Surrogate-model predictions

Compound & Space group & System & Theory & Binding energy for all-neutral constituents [eV] \\
\hline
4H-SiC & P63mc & complex of interstitial F and an extra, interstitial N atom & ML-HSE06 & 2.77 \\